Estimates, from a fitted model

For each compound: ML-estimated band-gap energy [eV]; ML-estimated formation enthalpy [eV atom⁻¹]; ML-estimated polycrystalline Young's modulus [GPa]
MgLiB<sub>3</sub>Se<sub>6</sub>, 2.8 -0.59 38
K0.1Cs1.9BiAgBr6 (space group Fm-3m), 2.1 -1.26 23
KBTe2, 2.0 -0.40 20
SrZn1.25Tb0.75As2 (space group P-3m1), 0.8 -1.05 90
FeSe0.0184Te0.9016, 0.54 -0.15 51
Nd<sub>3</sub>LuBa<sub>3</sub>O<sub>9</sub>, 4.8 -3.47 140
Ba<sub>1.6895</sub>Sr<sub>0.0345</sub>H<sub>2.447</sub>Cl, 3.2 -1.31 48
ClSe<sub>2</sub>Tl<sub>5</sub>, 0.9 -0.51 28